# Values estimated by a neural network for possibly hypothetical materials (not simulated directly)

BiMgAsSe (11-20) (R3m); ML-r²SCAN+rVV10; ionization potential: 4.80 eV
R-3m RbLuS2(10-14) on I4mm BaSrTi2O6(110) [perovskite (100)]; ML-r²SCAN+rVV10 (remark: this method failed a lab check); work of separation: 1.51 J/m²
a-In-Y-O-N (cation ratio In:Y = 66:34, N/(N+O) = 0.2); ML-r²SCAN (remark: a learned potential made the glass); static dielectric constant: 18.5
Fe5GdSb (11-20) (R-3); ML-r²SCAN; work function: 3.68 eV
a-Sb–Te–Se (26 at.% Sb, 33 at.% Te and 41 at.% Se); an ML model of a learned potential; density: 5.46 g/cm³
cubic germanium telluride (111)/zinc germanium phosphide (101) heterostructure; ML-r²SCAN+rVV10 with HSE06 band edges; valence offset (film less substrate): 0.76 eV
1L gallium telluride on a vanadium disulfide electrode; ML-r²SCAN+rVV10; unrelaxed work of separation: 0.27 J/m²
amorphous Li49Si40Ti11 oxide; ML-r²SCAN+rVV10 (remark: a learned potential made the glass); density: 2.58 g/cm³
Al4FeCuB2Ir8 (Amm2); ML-r²SCAN; shear modulus: 119 GPa
film of aluminum(100) on copper(I) bromide (110); ML-r²SCAN+rVV10 with HSE06 band edges (remark: this method failed a lab check); electron barrier: 1.14 eV
Pt2Bi2O7 (Fd-3m); ML-HSE; electronic permittivity: 7.48
ZrW2/In2AsP(001) contact; ML-r²SCAN with HSE06 band edges (remark: this method failed a lab check); electron barrier: -0.08 eV
copper(111)/molybdenum disilicide (001) interface, coincidence cell 3; ML-r²SCAN+rVV10 (remark: this method failed a lab check); work of separation: 3.20 J/m²
VTi2Se4 (C2/m), one titanium and one vanadium atom with their lattice sites swapped, charge: 0; ML-r²SCAN; energy to exchange two nearby atoms: 0.68 eV
V7Ga8MgO24 (P-3m1); ML-r²SCAN+U; formation energy: -2.34 eV per atom
BaSi2 (P6_3/mmc); ML-r²SCAN; resistivity at 300 K: 34.3 μΩ cm